# Properties predicted by machine learning for real and hypothetical materials (not calculations)

## AuPdIn₂ (P4/mmm, No. 123)
ML-DFT (r2SCAN) results
plasma frequency: 7.86 eV

## SnCu₂Tl₂O₄ (Ibam, No. 72), neutral Cu vacancy, copper-rich environment
ML-DFT (r2SCAN) results
defect formation energy: 0.68 eV

## Y(0001) contact to 1L Bi₂Te₃
ML-r2SCAN+rVV10 with HSE06 band edges results
remark: this method failed a lab check
electron barrier: -0.68 eV

## WBe₁₅S₁₆ (C2, No. 5)
ML-DFT (r2SCAN) results
static permittivity: 8.4

## CoNaO₂(123̄2) surface (R3̄m, No. 166), from the bulk band edges
ML-hybrid DFT (HSE06) results
ionization energy: 5.25 eV

## Li₇AsO₂ (Fd3̄m, No. 227)
ML-DFT (r2SCAN) results
hole mass: 0.97 m_e

## Cu₃Mg₂Zn (P4/mmm, No. 123)
ML-DFT (r2SCAN) results
estimated band gap: 0.00 eV

## VZn₃/3C-SiC(001)
ML-DFT (r2SCAN) results
interface energy: 1.98 J/m²

## Al₆IrCa(100) surface (P4/mmm, No. 123)
ML-DFT (r2SCAN) results
work function: 4.27 eV

## amorphous Zn52Mg42Hf6 oxide
ML-r2SCAN+rVV10 results
remark: a learned potential made the glass
Young's modulus: 107 GPa

## InAgTe₂(110) surface (I4̄2d, No. 122)
ML-DFT (r2SCAN) results
ionization energy: 5.36 eV

## K₂P₂TeO₈ (P1̄, No. 2)
ML-r2SCAN+rVV10 results
estimated band gap: 4.29 eV

## RbAuBr3 (C2/m)
ML-r2SCAN and r2SCAN+rVV10 results
static permittivity: 14.9

## MoZnF₅ (C2/c, No. 15)
ML-hybrid DFT (HSE06) results
estimated band gap: 3.81 eV

## PtTe₁₆S₇O₅₆ (Pm, No. 6)
ML-DFT (r2SCAN) results
mean electron mass: 7.7 m_e

## PuPb₃Li₂S₆ (C2/m, No. 12), neutral S vacancy, sulfur-rich environment
ML-DFT (r2SCAN) results
defect formation energy: 1.61 eV

## Bi₂OS₂ (P4/nmm, No. 129), Be interstitial
an ML model of the study of a defect (r2SCAN+rVV10, against HSE06's band edges) results
remark: further charges may be stable
defect's formation energy in mid-gap, under the growth that favours it: 0.58 eV

## Ti₄TbN₆ (C2/m, No. 12), Tb–Ti antisite pair, charge: 0
ML-DFT (r2SCAN) results
energy to exchange two nearby atoms: 1.75 eV

## ZnS0.6875Te0.3125/MgSe0.75Te0.25 on GaAs(001)
ML-HSE06 with spin–orbit coupling results
remark: this method failed a lab check
electron barrier from the first layer into the second: 0.23 eV

## amorphous Ge36Ga11Se53
ML-r2SCAN+rVV10 results
remark: a learned potential made the glass
density: 4.76 g/cm³

## a-Sc₀.₉Ta₀.₁O₁.₆/Si interface
ML-r2SCAN with hybrid band edges results
remark: a learned potential made the glass; this method failed a lab check
electron barrier: 1.43 eV

## a-Si₂₅N₂₃O₁₉H₃₃ (at.%, ρ = 2.432 g/cm³)
ML-DFT (r2SCAN) results
remark: a learned potential made the glass
static dielectric constant: 5.64

## Tl(0001) contact to 1L MoS₂
ML-r2SCAN+rVV10 with HSE06 band edges results
remark: this method failed a lab check
electron barrier: 0.22 eV

## Ir₂PtCs₂Te₆ (P3̄1m, No. 162), T/K = 300
ML-r2SCAN+rVV10 results
isotopically pure lattice thermal conductivity: 1.90 W/(m K)